Estimated by a model fitted to DFT

| formula | space group | case | method | remark | result |
|---|---|---|---|---|---|
| monoclinic HfO2 | P21/c | Sc on Hf's site next to Ta on Hf's site | surrogate hybrid DFT (HSE06) | shallow levels aren't counted | (-1/-2) CTL below the CBM 0.3 eV |
| diamond cubic Si | Fd-3m, No. 227 | defect pair of a substitutional silver impurity and a substitutional boron impurity | estimated hybrid DFT (HSE06) | - | pairing energy (energy released on pairing) for (Ag_Si–B_Si)[0] formed from Ag_Si[+1] + B_Si[-1] 0.64 eV |
| wurtzite GaN | P63mc, No. 186 | defect pair of bromine replacing nitrogen and molybdenum replacing gallium | ML-predicted hybrid DFT (HSE06) | - | pairing energy (energy released on pairing) for (Br_N–Mo_Ga)[+2] formed from Br_N[+2] + Mo_Ga[0] 0.53 eV |
| monoclinic ZrO2 | - | diffusion of interstitial sodium, q=+1 | ML-estimated DFT (r2SCAN) | - | migration barrier 2.36 eV |
| corundum (Al2O3) | - | defect pair of silicon replacing aluminum and an interstitial copper atom | estimated hybrid DFT (HSE06) | - | pairing energy (energy released on pairing) for (Si_Al–Cu_i)[+4] formed from Si_Al[+1] + Cu_i[+3] -1.03 eV |
| HfZrO4 | Pc | Al on Zr's site next to Re on Zr's site, an ordered alloy | surrogate hybrid DFT (HSE06) | - | pairing energy (energy released on pairing) for (Al_Zr–Re_Zr)[0] formed from Al_Zr[-1] + Re_Zr[+1] 0.26 eV |
| AlN | P63mc | vanadium migration by the interstitial mechanism, wurtzite, charge +3 | surrogate DFT (r2SCAN) | - | migration barrier 2.1 eV |
| 4H-SiC | - | defect pair of tantalum replacing silicon and the silicon vacancy | surrogate hybrid DFT (HSE06) | - | pairing energy (energy released on pairing) for (Ta_Si–V_Si)[-1] formed from Ta_Si[0] + V_Si[-1] 1.84 eV |
| β-Ga2O3 | - | defect pair of chlorine replacing oxygen and copper replacing gallium | ML-predicted hybrid DFT (HSE06) | - | pairing energy (energy released on pairing) for (Cl_O–Cu_Ga)[+2] formed from Cl_O[+1] + Cu_Ga[+1] 0.34 eV |
| wurtzite BeO | P63mc | W on Be's site next to interstitial Be | ML-predicted hybrid DFT (HSE06) | - | pairing energy (energy released on pairing) for (W_Be–Be_i)[+2] formed from W_Be[0] + Be_i[+2] 1.43 eV |
| bixbyite Sc2O3 | - | defect pair of the oxygen vacancy and an interstitial beryllium atom | surrogate hybrid DFT (HSE06) | shallow levels aren't counted | (+2/+1) CTL above the VBM 4.75 eV |
| SiO2 | P3221 | Br migration by the interstitial mechanism, α-quartz, charge -1 | estimated DFT (r2SCAN) | - | migration barrier 0.25 eV |